Predictions of a model fitted to DFT for materials that may not exist (not simulated directly):

| compound | symmetry | method | lowest direct band-to-band transition energy minus band gap in DD-r2SCANH [eV] |
|---|---|---|---|
| WSi₂P₄ | R3m, No. 160 | ML-DD-r2SCANH with spin-orbit coupling | 0.324 |
| Ga₂Al₂SiSb₂Te | C2, No. 5 | ML-DD-r2SCANH with spin-orbit coupling | 0.154 |
| BaAc₂Al₂TiO₉ | P1, No. 1 | ML-DD-r2SCANH with spin-orbit coupling | 0.020 |
| PVO₅ | C2/m, No. 12 | ML-DD-r2SCANH with spin-orbit coupling | 0.050 |
| Zn₃Se₂I₂ | Cmm2, No. 35 | ML-DD-r2SCANH with spin-orbit coupling | 0.002 |
| TlCdGaAs2 | P-1 | ML-DD-r2SCANH with spin-orbit coupling | 0.115 |
| Ca₃Al₂O₃(BO₃)₂ | P3̄m1, No. 164 | ML-DD-r2SCANH with spin-orbit coupling | 0.014 |
| HgZn(SCN)₄ | I4̄, No. 82 | ML-DD-r2SCANH with spin-orbit coupling | 0.072 |
| BaSrZrTiO₆ | F4̄3m, No. 216 | ML-DD-r2SCANH with spin-orbit coupling | 0.000 |
| CaMnTe₂ | P4̄m2, No. 115 | ML-DD-r2SCANH with spin-orbit coupling | 0.061 |
| Ba₅TeS₄ | R3̄m, No. 166 | ML-DD-r2SCANH with spin-orbit coupling | 0.220 |
| Ca3Te2I2 | C2 | ML-DD-r2SCANH with spin-orbit coupling | 0.209 |